# Neural-network predictions for possibly hypothetical materials

With ML-r2SCAN, we obtain for Al6Zn15Ga4Ag35 (I4/mmm) a shear modulus of 27.7 GPa.

Calculations on single-layer PtTe$_2$ supported on NbS$_2$ with ML-r²SCAN+rVV10 with HSE06 band edges (remark: this method failed a lab check) yield an electron barrier of 1.03 eV.

With ML-HSE06, we obtain for Ga1 Hg1 Sb1 Te1 (P2$_1$/c, No. 14) a formation energy of -0.21 eV/atom.

With ML-r²SCAN+rVV10, we obtain for amorphous Sb75Sn25 oxide (remark: a learned potential made the glass) a Young's modulus of 88 GPa.

With ML-r2SCAN, we obtain for Au2 Ba8 Ir1 (C2/m, No. 12) a plasma frequency of 1.67 eV.

With ML-PBEsol, we obtain for a (001)-oriented Ag3 Sn1 surface (Pmmn, No. 59) a surface energy of 0.77 J/m2.

Calculations on Ga3Nb on amorphous ZrO2 with ML-r2SCAN (remark: a learned potential made the glass) yield a unrelaxed work of separation of 0.92 J/m².

Calculations on Au6 Hf1 Si1 (R$\bar{3}$m, No. 166) with ML-HSE06 yield a predicted band gap of 0.00 eV.

Calculations on a-Ga0.28Sn0.27In0.24Al0.21Ox with ML-r²SCAN+rVV10 (remark: a learned potential made the glass) yield a Young's modulus of 125 GPa.

With ML-r2SCAN, we obtain for Sc5PTe4 (Immm) a plasma energy in r2SCAN of 3.47 eV.

With ML-r2SCAN, we obtain for amorphous hafnium aluminum titanium oxide (Hf$_{0.6}$Al$_{0.29}$Ti$_{0.11}$O$_{1.855}$) (remark: a learned potential made the glass) a static dielectric constant of 17.0.

With ML-r²SCAN and r²SCAN+rVV10, we obtain for K4SnCl6 (R-3c) an electronic permittivity of 2.82.

With ML-r²SCAN+rVV10, we obtain for Ti$_2$InN(0001) grown on RbTbSe$_2$(0001) (remark: this method failed a lab check) a work of separation of 0.29 J/m².

With ML-DD-r²SCANH with spin-orbit coupling, we obtain for C12H22ClNO4 (P21) a predicted band gap of 8.65 eV.

With ML-HSE06, we obtain for LaFeRh (Imma) a predicted band gap of 0.00 eV.

Calculations on K15Hg4Pb8F51 (Pmmn) with ML-HSE06 yield an electronic permittivity of 2.33.

With ML-r2SCAN, we obtain for Ag4Zn2Al (P-1) a predicted band gap of 0.00 eV.

Calculations on Be3 Ca4 F12 O4 S1 (P1, No. 1) with ML-r²SCAN+rVV10 yield a bulk modulus of 72 GPa.

With ML-r2SCAN, we obtain for a (100)-oriented Fe2 Pt3 Zn1 surface (P4/mmm, No. 123) a surface energy of 2.10 J/m2.

Calculations on single-layer InSe supported on Cu(110) with ML-r²SCAN+rVV10 with HSE06 band edges (remark: this method failed a lab check) yield an electron barrier of 0.18 eV.

Calculations on a neutral Fe vacancy defect ($\mathrm{Vac_{Fe}}$) in Fe1 K2 Na1 O3 (C2/m, No. 12) (Fe-rich) with ML-r2SCAN yield a formation energy of 5.87 eV.

Calculations on TeAu6Se3S2 (Cm) with ML-r²SCAN+rVV10 (remark: without LO-TO splitting) yield a highest zone-center phonon of 327 cm-1.

With ML-r²SCAN with HSE06 band edges, we obtain for the TaSi$_2$/β-Ga$_2$O$_3$($\bar{2}$01) interface (remark: this method failed a lab check) an electron barrier of -0.01 eV.

Calculations on amorphous magnesium zinc tungsten tin oxide (Mg$_{0.36}$Zn$_{0.34}$W$_{0.21}$Sn$_{0.09}$O$_{1.51}$) with ML-r²SCAN+rVV10 (remark: a learned potential made the glass) yield a formation energy of -2.23 eV/atom.

With ML-r²SCAN+rVV10, we obtain for As1 Ba1 S2 (P2$_1$/c, No. 14) (remark: without LO-TO splitting) a highest zone-center phonon of 380 cm-1.

Calculations on a-S-Ge-Te (18 at.% Ge and 16 at.% Te, balance S) with ML-r²SCAN+D3 (remark: a learned potential made the glass) yield a formation energy of -0.12 eV/atom.

With an ML model of a learned potential, we obtain for a-Si-Sc-Ta-O (cation ratio Si:Sc:Ta = 76:17:7) a density of 2.73 g/cm³.

With ML-r2SCAN, we obtain for Ga1 In4 Mg3 (Cmm2, No. 35) a predicted band gap of 0.00 eV.

Calculations on MoSi$_2$(001) on a Cu$_2$GeSe$_3$(010) substrate with ML-r²SCAN+rVV10 with HSE06 band edges (remark: this method failed a lab check) yield an electron barrier of -0.02 eV.

With ML-r²SCAN+rVV10 with HSE06 band edges, we obtain for the KBiS$_2$(10$\bar{1}$4)/rhombohedral Al$_2$O$_3$(01$\bar{1}$2) heterojunction a valence offset (film less substrate) of 2.17 eV.

Calculations on the (001) surface of Li2MnSiSb4Te2Se8 (Pbam) with ML-r²SCAN+rVV10 yield a surface energy of 0.27 J/m2.

Calculations on O migration by the vacancy mechanism in GeO (P4/nmm) (charge: -2, path: the easiest) with ML-r²SCAN+rVV10 on a learned potential's paths yield a migration barrier of 0.98 eV.